Estimates for ideal, clean interfaces

Task: estimate the estimated r2SCAN+rVV10 result for 6H SiC (0001)B/ZrS₂ (0001).
Answer: ideal work of separation 0.72 J/m2

Task: estimate the estimated r2SCAN+rVV10 result for I41md TaP(103) on Immm RbO(011) (remark: this method failed a lab check: work of separation).
Answer: ideal work of separation 0.53 J/m2

Q: What does estimated r2SCAN+rVV10 give for YPd₃ (100)/ThSe (100)?
A: The ideal work of separation is 2.83 J/m2.

Task: estimate the estimated r2SCAN+rVV10 result for Nb₃S₄ (112̄0)/Ge (111) (remark: this method failed a lab check: work of separation).
Answer: ideal work of separation 0.96 J/m2